The numbers that follow are not calculations or measurements: all are machine-learned estimates of what the specified method would give. Some random noise has been added.

What does ML-predicted DFT-HSE06 give for the E_b (neutral defects, positive = bound) of Hfᵢ-Taᵢ in zinc blende SiGe (#216, an ordered alloy)? about 1.4 eV.
In ML-predicted DFT-HSE06, the attachment energy (one extra neutral interstitial joining a neutral cluster, positive if bound) associated with a cluster of one Be substituted next to a vacancy in silicon-I after capturing an extra nickel atom between lattice sites is about 3.0 eV.
With the ML-predicted DFT-HSE06 functional, the attachment energy (one extra neutral interstitial joining a neutral cluster, positive if bound) for the Mn_i defect bound to the dopant-decorated vacancy SiV in diamond-cubic Ge (Fd-3m) works out to 4.0 eV.
ML-predicted DFT-HSE06 | the As-Mg pair (AsGe–MgSi) in zincblende Si0.5Ge0.5 (ordered alloy phase) | Eb (neutral pair from neutral constituents, isolated defects minus complex) | 1.95 eV
For reference, the ML-predicted DFT-HSE06 interstitial detachment energy (cost of moving the added interstitial far from the cluster, all species neutral) for an interstitial oxygen atom held at a vacancy whose nearest neighbours include four Sn in Si is 0.4 eV.
Evaluating the binding energy (positive if they attract) (between neutral defects) for interstitial zirconium complexed with substitutional hafnium (Zr_i–Hf_Si) in Si-I with ML-predicted DFT-HSE06 gives 1.7 eV.
Based on ML-predicted DFT-HSE06, the binding energy of the added interstitial for the S2V complex in diamond cubic Si with an extra chlorine atom between lattice sites attached (remark: all defects neutral) is estimated at about 4.4 eV.
